Estimated by a model fitted to DFT

Formula & Theory & Remark & Result \\
\hline
TaB(111) on top of In(001) & ML-r2SCAN+rVV10 & - & interface separation energy 2.4 J/m² \\
SrPd2(111) on top of MgPdF6(0001) & ML-r2SCAN+rVV10 & this method failed a lab check: work of separation & interface separation energy 3.6 J/m² \\
YSb(100) on top of HfRu(100) & ML-r2SCAN+rVV10 & - & interface separation energy 2.72 J/m² \\
RuO2(110) on top of Sc2O2S(0001) & ML-r2SCAN+rVV10 & this method failed a lab check: work of separation & interface separation energy 0.89 J/m² \\
Sn(110) on top of SrMg2As2(10-11) & ML-r2SCAN+rVV10 & this method failed a lab check: work of separation & interface separation energy 0.68 J/m² \\
ScPd3(111) on top of MgAl2C2(0001) & ML-r2SCAN+rVV10 & this method failed a lab check: work of separation & interface separation energy 2.29 J/m² \\
I4/mcm Zr2Ni(211) on I41md NbP(001) & ML-r2SCAN+rVV10 & - & interface separation energy 4.03 J/m² \\
AuSn4(010) on top of Rh(111) & ML-r2SCAN+rVV10 & - & interface separation energy 2.98 J/m² \\
ZrS3(001) on top of AlInP2(100) [zincblende (110)] & ML-r2SCAN+rVV10 & - & interface separation energy 0.26 J/m² \\
AgMg(110)/TiSi2(010) (C49 type) & ML-r2SCAN+rVV10 & this method has passed no lab check, and failed one on pairs that react & work of interfacial separation per unit area 2.07 J/m² \\
CaWO4(001) on top of HfS3(001) & ML-r2SCAN+rVV10 & - & interface separation energy 0.26 J/m² \\
TiTe2(0001) on top of TaS3(10-1) & ML-r2SCAN+rVV10 & - & interface separation energy 0.22 J/m² \\
Pd(111)/ruthenium diboride-type OsB2(210) & ML-r2SCAN+rVV10 & this method has passed no lab check, and failed one on pairs that react & work of interfacial separation per unit area 3.7 J/m² \\
TaO2(110) on top of MgAl2C2(0001) & ML-r2SCAN+rVV10 & this method failed a lab check: work of separation & interface separation energy 1.63 J/m² \\
P63mc CdS(0001)B on R-3m Ba2NF(01-12) & ML-r2SCAN+rVV10 & - & interface separation energy 1.5 J/m² \\
I41md NbAs(001) on Pnma PrScO3(101) & ML-r2SCAN+rVV10 & this method failed a lab check: work of separation & interface separation energy 1.87 J/m² \\